Rough figures, taken from calculations and perturbed at random

## cubic Y2O3 (Ia-3), complex of calcium replacing an yttrium atom and calcium on the yttrium site
approximate HSE06 results
remark: the host may rearrange around Ca_Y–Ca_Y(+1)
ε(+1/0) − E_V: -0.02 eV

## 2H-WS2, complex of substitutional Cl on the S sublattice and Re at a W site
approximate HSE06 results
+1/0 thermodynamic level (from VBM): 0.92 eV